Estimates from a network trained on simulations for possibly hypothetical materials (not first-principles results):

With ML-r2SCAN+U and HSE06, we obtain for CdMn2O4 (I41/amd) a static dielectric constant of 11.5.
Calculations on Al3 Ca1 O16 Rb1 Si5 (P$\bar{1}$) with ML-r²SCAN yield a static dielectric constant of 5.76.
With ML-r2SCANh, we obtain for Hg2 K1 La1 O12 Ti4 (Imm2) a static dielectric constant of 93.
With ML-r²SCAN, we obtain for O11 V4 Zn1 (P6$_3$22) a static dielectric constant of 27.3.
With ML-r2SCANh, we obtain for Ca2 O11 Sc1 Ta3 (P2$_1$/c) a static dielectric constant of 28.5.
With ML-r²SCAN, we obtain for F4 La2 S1 (R$\bar{3}$m) a static dielectric constant of 16.5.
With ML-PBE0, we obtain for Hf2 O7 Sr3 (Fdd2) a static dielectric constant of 25.9.
With ML-r²SCAN, we obtain for B12 O20 Si1 (Fm$\bar{3}$m) a static dielectric constant of 3.89.
With ML-r2SCAN+U and HSE06, we obtain for Al2 Cr1 O6 (Pbcn) a static dielectric constant of 21.5.
Calculations on calcium diiodide (P$\bar{3}$m1) with ML-r2SCAN and r2SCAN+rVV10 yield a static dielectric constant of 6.06.
With ML-HSEsol, we obtain for Cd4 Cl8 Cs2 Te1 (I4/m) a static dielectric constant of 8.8.
With ML-r²SCAN, we obtain for Ca3 Ga6 N10 Sr3 (P$\bar{1}$) a static dielectric constant of 18.2.
Calculations on Th3PN3 (R-3) with ML-r²SCAN yield a static dielectric constant of 24.3.
With ML-r²SCAN, we obtain for La4Ge3S12 (R3c) a static dielectric constant of 19.0.
With ML-r2SCANh, we obtain for barium molybdate(VI) (I4$_1$/a) a static dielectric constant of 9.3.
Calculations on Gd12 La15 O48 Sc5 (Ia$\bar{3}$d) with ML-r2SCAN and HSE06 yield a static dielectric constant of 20.4.
With ML-r2SCAN+rVV10, we obtain for Bi1 K3 Se4 (Pnma) a static dielectric constant of 9.0.
Calculations on Ag8 Ge1 Li2 Po1 S9 (P1) with ML-r2SCANh yield a static dielectric constant of 13.5.
Calculations on As1 P1 (C2/c) with ML-r2SCAN and r2SCAN+rVV10 yield a static dielectric constant of 10.2.
Calculations on Ga1 Mn2 O6 Ta1 (R3) with ML-r2SCAN+U and HSE06 yield a static dielectric constant of 24.6.
Calculations on Be1 In1 P1 Te1 (Pna2$_1$) with ML-r2SCAN+rVV10 yield a static dielectric constant of 11.0.
Calculations on Bi3 O10 Ti2 Y1 (I4/mmm) with ML-HSE yield a static dielectric constant of 120.
With ML-r2SCAN and r2SCAN+rVV10, we obtain for K1 Sc1 Se4 Si1 (C2) a static dielectric constant of 10.2.
With ML-r2SCAN+U and HSE06, we obtain for Ca1 O8 P2 U1 (Pnma) a static dielectric constant of 10.5.
Calculations on Ba2 Ca1 F8 Sr1 (I$\bar{4}$) with ML-r²SCAN yield a static dielectric constant of 9.7.
With ML-HSEsol, we obtain for CoB3Te4 (C2/c) a static dielectric constant of 12.5.
Calculations on Nb4 O25 Ta6 (Pn$\bar{3}$m) with ML-r2SCAN0 yield a static dielectric constant of 20.0.
Calculations on Ho2O2Te (P1) with ML-r2SCAN+U and HSE06 yield a static dielectric constant of 16.5.
With ML-r²SCAN, we obtain for sodium bromide (P6$_3$/mmc) a static dielectric constant of 5.49.
Calculations on Ho2 Na1 O2 Rb1 S2 (Cm) with ML-r²SCAN yield a static dielectric constant of 12.0.
Calculations on Li4 Se8 Sn3 (R$\bar{3}$) with ML-r2SCANh yield a static dielectric constant of 16.6.
Calculations on ZnAt2 (Pa-3) with ML-PBE0 yield a static dielectric constant of 12.8.